Learned estimates of DFT results for possibly hypothetical materials (not simulated directly)

Calculations on the (10-10) surface of yttrium(III) oxide [P-3m1] (from the bulk band edges) with ML-HSE yield an ionization potential (IP) of 6.13 eV. Calculations on the (10-1) surface of Cs2PaF7 [C2/c] (from the bulk band edges) with ML-r²SCAN yield an ionization potential (IP) of 7.93 eV. With ML-r2SCAN+rVV10, we obtain for the (118) surface of ScAgS2 [I41/amd] (from the bulk band edges) an ionization potential (IP) of 5.12 eV. Calculations on the (100) surface of C10H10N4O3 [C2] (from the bulk band edges) with ML-r²SCAN yield an ionization potential (IP) of 5.26 eV. With ML-r2SCAN+rVV10, we obtain for the (100) surface of Ag2HgGeTe2S2 [C2] (from the bulk band edges) an ionization potential (IP) of 4.98 eV. With ML-r2SCAN+U, we obtain for the (110) surface of HfFeAsO6 [P42nm] (from the bulk band edges) an ionization potential (IP) of 7.88 eV. With ML-HSE, we obtain for the (14-50) surface of ScY3O6 [R-3] (from the bulk band edges) an ionization potential (IP) of 6.02 eV. With ML-r2SCAN+U, we obtain for the (100) surface of FeInCs2O4 [Fddd] (from the bulk band edges) an ionization potential (IP) of 4.42 eV. With ML-HSE, we obtain for the (0001) surface of HfNb4O8 [P63/mmc] (from the bulk band edges) an ionization potential (IP) of 3.65 eV. Calculations on the (010) surface of Ti5SrO11 [Pnma] (from the bulk band edges) with ML-r²SCAN yield an ionization potential (IP) of 6.86 eV. With ML-HSE, we obtain for the (001) surface of manganese(III) hydrogen pyrophosphate [P21/c] (from the bulk band edges) an ionization potential (IP) of 9.49 eV. With ML-r²SCAN, we obtain for the (1-10) surface of Bi9Cd3Ba15C2O9 [P-1] (from the bulk band edges) an ionization potential (IP) of 2.93 eV. With ML-r²SCAN, we obtain for the (100) surface of Cu3NaS2 [I-42d] (from the bulk band edges) an ionization potential (IP) of 4.21 eV. Calculations on the (101) surface of Cu2MnSiS4 [Pmn21] (from the bulk band edges) with ML-r²SCAN yield an ionization potential (IP) of 5.22 eV. With ML-r²SCAN, we obtain for the (010) surface of BaBiO2Br [Cmcm] (from the bulk band edges) an ionization potential (IP) of 6.16 eV. Calculations on the (110) surface of CdMg2SeTe2 [Cmc21] (from the bulk band edges) with ML-HSE yield an ionization potential (IP) of 6.37 eV.